# Output of a DFT surrogate for possibly hypothetical materials

orthorhombic SrZrO$_3$(001)/tetragonal Cu$_2$HgSiTe$_4$(001) stack by ML-r2SCAN+rVV10 with HSE06 band edges -> valence offset (film less substrate) -2.9 eV
Fd-3m MgAl2O4(100) on I4/mmm Ba2ZrS4(001) by ML-r2SCAN+rVV10 with HSE06 band edges -> valence offset (film less substrate) -2.2 eV
tetragonal AgAlS$_2$(103)/monoclinic CaGa$_4$O$_7$(100) stack by ML-r2SCAN+rVV10 with HSE06 band edges -> valence offset (film less substrate) 1.6 eV
cubic C(110)/orthorhombic Y$_3$TaO$_7$(100) stack by ML-r2SCAN+rVV10 with HSE06 band edges -> valence offset (film less substrate) 0.8 eV
tetragonal TeO$_2$(101)/tetragonal BaHfN$_2$(001) stack by ML-r2SCAN+rVV10 with HSE06 band edges -> valence offset (film less substrate) -2.2 eV
Ruddlesden-Popper Ca$_3$Ti$_2$O$_7$(110)/trigonal ZrS$_2$(0001) stack by ML-r2SCAN+rVV10 with HSE06 band edges -> valence offset (film less substrate) -0.2 eV
Fm-3m NiO(100) on Pm-3m PbTiO3(100) by ML-r2SCAN+rVV10 with HSE06 band edges -> valence offset (film less substrate) 0.2 eV
P-3m1 HfSe2(0001) on P63mc GaN(0001)A by ML-r2SCAN+rVV10 with HSE06 band edges -> valence offset (film less substrate) 2.5 eV
tetragonal SnO$_2$(110)/cubic InP(100) stack by ML-r2SCAN+rVV10 with HSE06 band edges -> valence offset (film less substrate) -2.4 eV
rhombohedral RbLuS$_2$(10$\bar{1}$4)/cubic GaSb(110) stack by ML-r2SCAN+rVV10 with HSE06 band edges -> valence offset (film less substrate) -1.7 eV
P21/m HfSe3(001) on Pm-3m SrTiO3(110) by ML-r2SCAN+rVV10 with HSE06 band edges -> valence offset (film less substrate) 1.2 eV
tetragonal Pb$_2$ZrTiO$_6$(110) [perovskite (100)]/half-Heusler LiAlGe(110) stack by ML-r2SCAN+rVV10 with HSE06 band edges -> valence offset (film less substrate) -3.3 eV